Estimates, from a fitted model

compound | ML-estimated thermal conductivity [W/(m K)]
In0.15Ta0.85Al0.94 is 16.6
In3Ca4NdO10 is 2.00
FeZnW3O8 is 3.96
CeZn3As3 is 2.46
Rb2AgBiBr6 is 0.366
AlFe4Se8 is 2.16
Sm2Ni12As7 is 4.23
TaSi0.96C0.04 is 21.4
Ho1.97Pt0.03O3 is 7.7
NiGeTe3 is 2.22
NiPtSb is 21.4
SbHN2 is 10.6
Na8SiS6 is 1.47
trigonal Cu0.18Sn0.08Hf0.92Se2 (#164) is 1.20
KY0.9Lu0.1F4 is 3.07
Cu3GeP7 is 4.22
Co3S2Zr2 is 3.62
Mn0.05Ba0.95Ge7P12 is 2.93
Zr1.12Ir0.98As0.018Sb0.882 is 7.9
Lu3Ga5O12 is 7.4
YAgSe2 is 1.00
AgSbSeO is 0.64
NaScGeS4 is 1.77
Pnma SrGdTiFeO6 is 2.45